Task: estimate the ML-r²SCAN with HSE06's shift result for a-Hf₀.₇₃Ca₀.₂₇O₁.₇₃ (remark: a learned potential made the glass; this method failed a lab check).
Answer: predicted Tauc gap 5.6 eV

Q: What does ML-r²SCAN with HSE06's shift give for a-Te₀.₇₃Bi₀.₁₁Ta₀.₁Si₀.₀₆O₁.₉₉₅ (remark: a learned potential made the glass; this method failed a lab check)?
A: The predicted Tauc gap is 3.7 eV.

Task: estimate the ML-r²SCAN with HSE06's shift result for a-Hf₀.₃₈Al₀.₃₇Y₀.₂₅OxNy (N/(N+O) = 0.29) (remark: a learned potential made the glass; this method failed a lab check).
Answer: predicted Tauc gap 4.0 eV

Q: What does ML-r²SCAN with HSE06's shift give for amorphous Se65Ti35 oxide (remark: a learned potential made the glass; this method failed a lab check)?
A: The predicted Tauc gap is 4.0 eV.

Q: What does ML-r²SCAN with HSE06's shift give for a-Zr₀.₇₅Al₀.₁₅Ca₀.₁O₁.₈₂₅ (remark: a learned potential made the glass; this method failed a lab check)?
A: The predicted Tauc gap is 5.2 eV.

Q: What does ML-r²SCAN with HSE06's shift give for amorphous P81Al15Zn4 oxide (remark: a learned potential made the glass; this method failed a lab check)?
A: The predicted Tauc gap is 7.3 eV.

Q: What does ML-r²SCAN with HSE06's shift give for amorphous W87Ga7Ni6 oxynitride with 32% N (remark: a learned potential made the glass; this method failed a lab check)?
A: The predicted Tauc gap is 3.2 eV.

Q: What does ML-r²SCAN with HSE06's shift give for amorphous Hf58Mo27Si15 oxide (remark: a learned potential made the glass; this method failed a lab check)?
A: The predicted Tauc gap is 4.0 eV.

Q: What does ML-r²SCAN with HSE06's shift give for a-O₆₃P₃₇ (remark: a learned potential made the glass; this method failed a lab check)?
A: The predicted Tauc gap is 6.9 eV.

Q: What does ML-r²SCAN with HSE06's shift give for a-Y₀.₃₉Nb₀.₂₅Zr₀.₂₁Hf₀.₁₅O₁.₉₃ (remark: a learned potential made the glass; this method failed a lab check)?
A: The predicted Tauc gap is 4.5 eV.

Task: estimate the ML-r²SCAN with HSE06's shift result for a-As₉In₁₅Se₃₄Te₄₂ (remark: a learned potential made the glass; this method failed a lab check).
Answer: predicted Tauc gap 0.8 eV

Q: What does ML-r²SCAN with HSE06's shift give for a-Ge₃₅Se₅₅Te₁₀ (remark: a learned potential made the glass; this method failed a lab check)?
A: The predicted Tauc gap is 1.2 eV.

Q: What does ML-r²SCAN with HSE06's shift give for a-Te₀.₆₂Hf₀.₃₈OxNy (N/(N+O) = 0.59) (remark: a learned potential made the glass; this method failed a lab check)?
A: The predicted Tauc gap is 2.5 eV.

Task: estimate the ML-r²SCAN with HSE06's shift result for a-Si₀.₅₃Y₀.₂₄Zr₀.₂₃OxNy (N/(N+O) = 0.54) (remark: a learned potential made the glass; this method failed a lab check).
Answer: predicted Tauc gap 3.7 eV

Q: What does ML-r²SCAN with HSE06's shift give for a-Si₀.₄La₀.₃₃Hf₀.₁₇Ti₀.₁O₁.₈₃₅ (remark: a learned potential made the glass; this method failed a lab check)?
A: The predicted Tauc gap is 4.7 eV.

Q: What does ML-r²SCAN with HSE06's shift give for amorphous Si41B39P20 oxide (remark: a learned potential made the glass; this method failed a lab check)?
A: The predicted Tauc gap is 7.9 eV.

Q: What does ML-r²SCAN with HSE06's shift give for amorphous Mg42Si39Al19 oxide (remark: a learned potential made the glass; this method failed a lab check)?
A: The predicted Tauc gap is 5.8 eV.

Q: What does ML-r²SCAN with HSE06's shift give for a-Al₀.₆₁Sr₀.₃₉O₁.₃₀₅ (remark: a learned potential made the glass; this method failed a lab check)?
A: The predicted Tauc gap is 5.1 eV.

Task: estimate the ML-r²SCAN with HSE06's shift result for a-Ta₀.₄₁Hf₀.₃₂Al₀.₁₇In₀.₁O₂.₀₇ (remark: a learned potential made the glass; this method failed a lab check).
Answer: predicted Tauc gap 4.8 eV

Task: estimate the ML-r²SCAN with HSE06's shift result for amorphous Ge28Ga15Te57 (remark: a learned potential made the glass; this method failed a lab check).
Answer: predicted Tauc gap 0.6 eV

Task: estimate the ML-r²SCAN with HSE06's shift result for a-Hf₀.₆₅K₀.₃₅O₁.₄₇₅ (remark: a learned potential made the glass; this method failed a lab check).
Answer: predicted Tauc gap 5.4 eV

Q: What does ML-r²SCAN with HSE06's shift give for a-Al₀.₆₃Zr₀.₃₇OxNy (N/(N+O) = 0.59) (remark: a learned potential made the glass; this method failed a lab check)?
A: The predicted Tauc gap is 3.5 eV.

Task: estimate the ML-r²SCAN with HSE06's shift result for a-B₀.₈₁Mg₀.₁₂Sr₀.₀₇OxNy (N/(N+O) = 0.06) (remark: a learned potential made the glass; this method failed a lab check).
Answer: predicted Tauc gap 6.5 eV

Q: What does ML-r²SCAN with HSE06's shift give for amorphous Zr73Al14Ta13 oxide (remark: a learned potential made the glass; this method failed a lab check)?
A: The predicted Tauc gap is 5.0 eV.

Q: What does ML-r²SCAN with HSE06's shift give for a-Ti₀.₇₆Al₀.₂₄O₁.₈₈ (remark: a learned potential made the glass; this method failed a lab check)?
A: The predicted Tauc gap is 4.1 eV.

Q: What does ML-r²SCAN with HSE06's shift give for a-Sr₀.₃₈Si₀.₃₄Zr₀.₁₉Al₀.₀₉OxNy (N/(N+O) = 0.44) (remark: a learned potential made the glass; this method failed a lab check)?
A: The predicted Tauc gap is 3.7 eV.

Task: estimate the ML-r²SCAN with HSE06's shift result for amorphous Y74La26 oxide (remark: a learned potential made the glass; this method failed a lab check).
Answer: predicted Tauc gap 5.1 eV

Task: estimate the ML-r²SCAN with HSE06's shift result for a-Hf₀.₆₃Na₀.₃₇OxNy (N/(N+O) = 0.5) (remark: a learned potential made the glass; this method failed a lab check).
Answer: predicted Tauc gap 3.2 eV

Q: What does ML-r²SCAN with HSE06's shift give for a-Hf₀.₅₅Al₀.₂₆Si₀.₁₉O₁.₈₇ (remark: a learned potential made the glass; this method failed a lab check)?
A: The predicted Tauc gap is 5.8 eV.

Q: What does ML-r²SCAN with HSE06's shift give for a-Hf₀.₄Al₀.₃₃Sr₀.₂₂Zr₀.₀₅OxNy (N/(N+O) = 0.22) (remark: a learned potential made the glass; this method failed a lab check)?
A: The predicted Tauc gap is 4.1 eV.

Q: What does ML-r²SCAN with HSE06's shift give for a-In₈S₂₀Si₂₅Te₄₇ (remark: a learned potential made the glass; this method failed a lab check)?
A: The predicted Tauc gap is 1.2 eV.

Task: estimate the ML-r²SCAN with HSE06's shift result for amorphous Hf71B17Ti12 oxide (remark: a learned potential made the glass; this method failed a lab check).
Answer: predicted Tauc gap 4.3 eV